Approximate values from a learned model for materials that may not exist (not first-principles results)

Task: estimate the ML-r²SCAN result for Hf2Pd on Si(111), with segregated Sb.
Answer: areal energy density of the interface 0.37 J m⁻²

Task: estimate the ML-r²SCAN result for non-crystalline Al–Sc–Sr–O–N (23.6 at.% Al, 12.7 at.% Sc, 9.1 at.% Sr, 37.2 at.% O and 17.5 at.% N) (remark: a learned potential made the glass).
Answer: E_form -2.61 eV atom⁻¹

Task: estimate the ML-r2SCAN+rVV10 with HSE06 band edges result for a film of tungsten(110) on strontium oxide (110).
Answer: n-type Schottky barrier height 0.79 eV

Task: estimate the ML model of a dielectric-dependent hybrid+SOC result for SrHfxTi1−xO3 (x = 0.25)/lead metastannate on a (001) SrSnO3 substrate (remark: this method failed a lab check).
Answer: valence-band edge of the first layer above that of the second layer -0.46 eV

Task: estimate the ML-r²SCAN result for the (100) Mg3Au7In2 surface (I4/mmm).
Answer: energy of adsorption of NH3 (r²SCAN meta-GGA) -0.88 eV

Task: estimate the ML-r2SCAN with HSE06 band edges result for a N atom occupying an O lattice site in Li2PdO2 (Immm) (in the growth limit that most favours this defect) (remark: further charges may be stable).
Answer: defect formation enthalpy with the Fermi energy at midgap 2.90 eV

Q: What does ML-r²SCAN give for Ho2Tm3Bi3S12 (P2_1)?
A: The εs is 27.0.

Task: estimate the ML-r²SCAN result for Ti2RhH2 (I4/mmm).
Answer: B0 175 GPa

Task: estimate the ML model of a learned potential result for non-crystalline GeSiTeSe (atomic ratio Ge:Si:Te:Se = 22:10:32:36).
Answer: ρ 4.38 g/cm^3

Q: What does an ML model of the study of a defect (r2SCAN, against HSE06's band edges, with one trapped carrier's self-interaction removed) give for a Be atom occupying an Al lattice site in ordered In0.5Al0.5N (Pmc2_1) (remark: further charges may be stable)?
A: The E_form (mid-gap Fermi level, growth conditions favoring the defect) is 1.86 eV.

Task: estimate the ML-r²SCAN result for LaIrAs (P2_13).
Answer: B0 117 GPa

Task: estimate the ML-r2SCAN with HSE06 band edges result for AlGaAs2(001) covered by gold diantimonide (remark: this method failed a lab check).
Answer: n-type Schottky barrier height 1.04 eV